Estimated by a model fitted to DFT

rutile GeO2, Ba on Ge's site next to Si on Ge's site
functional: ML-estimated HSE06
remark: shallow levels aren't counted
energy of the +2/+1 transition above the valence band top: 0.2 eV

monoclinic Ga2O3, nearest-neighbor pair of a Ni atom at an interstitial site and a Be atom occupying a Ga site
functional: estimated HSE06
remark: shallow levels aren't counted
thermodynamic charge transition level (+2/+1) from the valence band: 0.21 eV

HfZrO4 [Pc], interstitial Na next to Si at a site normally held by Hf, an ordered alloy
functional: ML-predicted HSE06
remark: shallow levels aren't counted
position of the +1/-1 level above the VBM: 4.79 eV

monoclinic HfO2 [P21/c], substitutional Si on the Hf site and Na occupying one Hf site side by side
functional: estimated HSE06
remark: shallow levels aren't counted
-1/-3 ionization level above the VBM: 1.86 eV

wurtzite ZnO [P63mc], antimony replacing a zinc atom beside bromine at an oxygen site
functional: estimated HSE06
remark: shallow levels aren't counted
position of the +2/+1 level above the VBM: 2.45 eV

crystalline InGaZnO4, with Ga and Zn ordered in rows, complex of a Ga atom occupying a Zn site and substitutional W on the In sublattice
functional: estimated HSE06
remark: shallow levels aren't counted
thermodynamic +4/+3 level above the valence band: 1.78 eV

theta-Al2O3 [C2/m], Zn on Al's site next to interstitial Li
functional: surrogate HSE06
remark: shallow levels aren't counted
transition level above valence band (+1/0): 0.38 eV

zinc-blende GaAs, nearest-neighbor pair of S substituting for As and substitutional Re on the Ga sublattice
functional: ML-estimated HSE06
remark: shallow levels aren't counted
transition level for +2/+1 relative to the VBM: 0.12 eV

2H-MoS2, complex of a V_S vacancy and an extra, interstitial N atom
functional: ML-HSE06
remark: shallow levels aren't counted
+1/0 level, VBM-referenced: 0.27 eV

bixbyite In2O3 [Ia-3], N on the O site paired with a Ti_In substitution
functional: ML-estimated HSE06
remark: shallow levels aren't counted
transition level above valence band (+4/+3): 0.88 eV

monoclinic ZrO2, interstitial C next to interstitial H
functional: surrogate HSE06
remark: shallow levels aren't counted
E(-1/-3) − E_VBM: 4.71 eV

diamond cubic Si [Fd-3m], Pd_Si substitutional defect adjacent to one Bi atom in place of a host Si atom
functional: ML-HSE06
remark: shallow levels aren't counted
ε(0/-1) referenced to the valence band edge: 0.88 eV